Machine-learning estimates, not calculations

estimated r2SCAN+rVV10 run on CdI2-type PdTe2 (0001)/hexagonal close-packed Os (0001) finished: interfacial work of separation = 2.3 J/m²
estimated r2SCAN+rVV10 run on β-ThCl4 (100)/trigonal Ge2Sb2Te5 (0001) finished: interfacial work of separation = 0.2 J/m²